Surrogate-model predictions

diamond cubic Si (space group Fd-3m), Te_Si-Cu_i complex | ML-estimated HSE (remark: shallow levels aren't counted) | triple donor level (3+/2+) above Ev: 0.15 eV
monoclinic HfO2, P_O-V_O complex | ML-estimated HSE (remark: shallow levels aren't counted) | double acceptor level (−/2−) above Ev: 5.53 eV
4H-SiC, Ag_Si-Ni_i complex | ML-predicted HSE (remark: shallow levels aren't counted) | triple acceptor level (2−/3−) above Ev: 2.8 eV
α-Al2O3 (space group R-3c), Ti on Al's site next to W on Al's site | estimated HSE (remark: shallow levels aren't counted) | triple acceptor level (2−/3−) above Ev: 7.73 eV
wurtzite ZnO, defect pair of a Ga-on-O substitution and the vanadium interstitial | ML-estimated HSE (remark: shallow levels aren't counted) | transition level (4+/2+) above Ev: 0.5 eV
monoclinic Ga2O3, As_O-V_Ga complex | ML-estimated HSE (remark: shallow levels aren't counted) | transition level (5+/4+) above Ev: 0.9 eV
monoclinic ZrO2 (space group P21/c), Hf_Zr-Co_i complex | ML-estimated HSE (remark: shallow levels aren't counted) | triple donor level (3+/2+) above Ev: 1.2 eV
rutile SnO2, P_O-Co_i complex | surrogate HSE (remark: shallow levels aren't counted) | double donor level (2+/+) above Ev: 1.71 eV
cubic InP (space group F-43m), Te_P-V_P complex | estimated HSE (remark: shallow levels aren't counted) | transition level (2+/0) above Ev: 0.81 eV
wurtzite GaN (space group P63mc), Hf on Ga's site next to interstitial Be | ML-estimated HSE (remark: shallow levels aren't counted) | transition level (3+/+) above Ev: 2.84 eV
w-AlN, Ni_Al-P_N complex | estimated HSE (remark: shallow levels aren't counted) | donor level (+/0) above Ev: 1.65 eV
β-Si3N4, Fe_Si-Nb_Si complex | ML-predicted HSE (remark: shallow levels aren't counted) | triple acceptor level (2−/3−) above Ev: 5.35 eV